monoclinic Y$_5$NpTl$_3$GeS$_7$ (space group P2$_1$/m, no. 11) was studied in ML-r²SCAN+rVV10, where its predicted band gap E$_g$ equals 0.0 eV.
Within ML-r2SCAN, monoclinic Cu$_2$Si$_2$Ni$_4$GeO$_{12}$ (space group P2/c, no. 13) is found to have a compression modulus of 161 GPa.
A (10$\bar{1}$0)-oriented surface of hexagonal strontium gallium sulfide SrGa$_{12}$S$_{19}$ (space group P6$_3$mc, no. 186) was studied in ML-r2SCAN, where its E$_{surf}$ equals 0.5 J/m2.
trigonal GaMgSbSe (space group P3m1, no. 156) was studied in ML-HSE06, where its predicted band gap E$_g$ equals 1.0 eV.
Within ML-r2SCAN, trigonal calcium bismuth oxide CaBi$_2$O$_6$ (space group P$\bar{3}$1m, no. 162) is found to have an ε(0) of 12.
Within ML-r²SCAN+rVV10 with HSE06 band edges, osmium(0001) on cubic perovskite-structured potassium tantalate (110) is found to have a Schottky barrier to the conduction band of 0.0 eV.
A (0001)-oriented surface of trigonal barium cadmium tantalum oxide Ba$_3$CdTa$_2$O$_9$ (space group P$\bar{3}$m1, no. 164) (from the bulk band edges) was studied in ML-r2SCAN, where its IP equals 4.0 eV.
Within ML-r²SCAN+rVV10, vanadium diselenide/single-layer tin monoxide is found to have a work of separation without relaxation of 0.2 J/m2.